{"compound": "VCoRh", "space_group": "Cmcm, No. 63", "method": "ML-r2SCAN meta-GGA", "estimated VBM–CBM gap [eV]": 0.0}